Surrogate-model predictions

Calculations on body-centered tetragonal In(110)/orthorhombic BaPd(010) with surrogate r2SCAN+rVV10 yield an ideal work of separation of 1.32 J/m².
Calculations on perovskite Ti3AlC(100)/bcc V(100) with surrogate r2SCAN+rVV10 yield an ideal work of separation of 4.97 J/m².
With surrogate r2SCAN+rVV10, we obtain for hexagonal Mo2GaC(0001)/cubic LaRh2(100) an ideal work of separation of 4.03 J/m².
With surrogate r2SCAN+rVV10, we obtain for Pm-3m VTc(100) on I4/mcm Ta2Ni(101) an ideal work of separation of 5.69 J/m².